## RbFe3(SO4)2(OH)6 in R-3m
ML-r²SCAN+U results
energy separation to the next conduction band of the same spin: 0.03 eV

## B22 F12 Mn1 O8 in P1̄, no. 2
ML-r²SCAN+rVV10 results
energy separation to the next conduction band of the same spin: 0.18 eV